Surrogate-model predictions

{"formula": "CoSi(111)/MnBi(101̄0) stack", "xc": "ML-estimated r2SCAN+rVV10", "W_sep [J m-2]": 2.16}
{"formula": "Cmcm ZrSi2(021) on R3c BiFeO3(11-20)", "xc": "ML-estimated r2SCAN+rVV10", "remark": "this method failed a lab check: work of separation", "W_sep [J m-2]": 2.35}